Estimated by a model fitted to DFT

{"formula": "cubic CoAl(110)/hexagonal PtSn(10-10) stack", "xc": "ML-predicted r2SCAN+rVV10", "work of separation [J/m²]": 2.5}
{"formula": "bcc Mo(110)/tetragonal Ta5Si3(211) stack", "xc": "ML-predicted r2SCAN+rVV10", "work of separation [J/m²]": 4.8}
{"formula": "Cd(0001) on YVO4(100) (zircon structure)", "xc": "ML-predicted r2SCAN+rVV10", "remark": "this method failed a lab check: a work of adhesion's change between two substrates", "work of separation [J/m²]": 0.4}
{"formula": "cubic YPt3(110)/monoclinic NbSe3(001) stack", "xc": "ML-predicted r2SCAN+rVV10", "work of separation [J/m²]": 2.1}
{"formula": "orthorhombic ZrGe2(010)/rhombohedral LaCuO2(01-12) stack", "xc": "ML-predicted r2SCAN+rVV10", "remark": "this method failed a lab check: work of separation", "work of separation [J/m²]": 1.5}
{"formula": "R-3 BiI3(0001) on R-3m Sb2Te3(0001)", "xc": "ML-predicted r2SCAN+rVV10", "work of separation [J/m²]": 0.3}
{"formula": "P63/mmc Zr(0001) on P63/mmc TaS2(0001)", "xc": "ML-predicted r2SCAN+rVV10", "work of separation [J/m²]": 4.2}
{"formula": "cubic YB6(111)/CsCl-type HoHg(111) stack", "xc": "ML-predicted r2SCAN+rVV10", "work of separation [J/m²]": 2.1}
{"formula": "P42/mnm SnO2(110) on Fddd RuAl2(111)", "xc": "ML-predicted r2SCAN+rVV10", "work of separation [J/m²]": 2.5}
{"formula": "hexagonal NbSe2(0001)/tetragonal Pd4Se(100) stack", "xc": "ML-predicted r2SCAN+rVV10", "work of separation [J/m²]": 1.6}
{"formula": "C15 MgCu2(110)/cubic CdS(110) stack", "xc": "ML-predicted r2SCAN+rVV10", "remark": "this method failed a lab check: work of separation", "work of separation [J/m²]": 1.5}
{"formula": "hexagonal TaS2(0001)/rhombohedral AlF3(0001) stack", "xc": "ML-predicted r2SCAN+rVV10", "remark": "this method failed a lab check: work of separation", "work of separation [J/m²]": 0.2}
{"formula": "hexagonal Sr(10-10)/cubic TaN(100) stack", "xc": "ML-predicted r2SCAN+rVV10", "work of separation [J/m²]": 1.1}
{"formula": "Pm-3m CuAu3(110) on Pnma Ca3AsN(100)", "xc": "ML-predicted r2SCAN+rVV10", "remark": "this method failed a lab check: work of separation", "work of separation [J/m²]": 2.1}
{"formula": "α-Pt2Si(101)/bcc Nb(110) stack", "xc": "ML-predicted r2SCAN+rVV10", "work of separation [J/m²]": 3.9}
{"formula": "tetragonal W5Si3(110)/fcc Th(111) stack", "xc": "ML-predicted r2SCAN+rVV10", "work of separation [J/m²]": 3.5}